According to ML-HSE06, a (110)-oriented surface of Cs₄OsO₄ (C2/m, #12) (from the bulk band edges) has an ionisation energy of 2.34 eV. At the ML-HSE06 level, a (201)-oriented surface of Ac₂NiCrO₆ (C2/m, #12) (from the bulk band edges) shows an ionisation energy of 5.28 eV. According to ML-r²SCAN, the (100) surface of WO2 (Fd-3m) (from the bulk band edges) has an ionisation energy of 5.22 eV. At the ML-HSE06 level, the (110) surface of Cu3TaSe4 (P-43m) (from the bulk band edges) shows an ionisation energy of 5.21 eV. According to ML-r²SCAN, the (010) surface of InSc3O6 (P-1) (from the bulk band edges) has an ionisation energy of 6.36 eV. According to ML-HSE06, a (100)-oriented surface of K₂Cu₂PuSe₄ (C2/m, #12) (from the bulk band edges) has an ionisation energy of 3.96 eV. At the ML-HSE06 level, a (100)-oriented surface of Tl₃TcF₇ (Cm, #8) (from the bulk band edges) shows an ionisation energy of 6.48 eV. According to ML-HSE06, the (0001) surface of Cd4Ta2O9 (P63/m) (from the bulk band edges) has an ionisation energy of 6.60 eV. At the ML-HSE06 level, a (112̄0)-oriented surface of Sn₃GeS₄ (R3m, #160) (from the bulk band edges) shows an ionisation energy of 4.74 eV. At the ML-HSE06 level, the (10-11) surface of Ga3InO6 (R-3) (from the bulk band edges) shows an ionisation energy of 8.42 eV. At the ML-HSE06 level, the (100) surface of FePS (P21/c) (from the bulk band edges) shows an ionisation energy of 6.07 eV. According to ML-HSE06, the (100) surface of TbRhSe3 (Pnma) (from the bulk band edges) (remark: 4f levels left out) has an ionisation energy of 5.60 eV.